Output of a DFT surrogate for possibly hypothetical materials:

At the ML-r²SCAN+rVV10 level, a La(111)/zinc blende-structured BAs(110) stack (remark: this method failed a lab check) shows a work of adhesion (capped at twice the metal surface energy) of 1.7 J m-2.